{"compound": "(10-11) trigonal BaPa₂O₆ surface", "space_group": "P-31m", "system": "from the bulk band edges", "method": "ML-r2SCAN", "ionization potential [eV]": 6.65}
{"compound": "a-Ti₀.₈Er₀.₂O₁.₉ on top of single-layer MoS₂", "method": "ML-r2SCAN with hybrid band edges", "remark": "a learned potential made the glass; this method failed a lab check; 4f levels left out", "conduction band step from MoS₂ to Ti₀.₈Er₀.₂O₁.₉ [eV]": 0.87}
{"compound": "monoclinic In₃Al₃SiS₈", "space_group": "C2", "method": "ML-r2SCAN", "r2SCAN-BTE orientationally averaged lattice thermal conductivity at room temperature in the isotopically pure limit [W m-1 K-1]": 0.81}
{"compound": "(001) monoclinic Ag₂MnCr₂S₆ surface", "space_group": "C2/m", "method": "ML-r2SCAN+rVV10", "ionization potential [eV]": 4.20}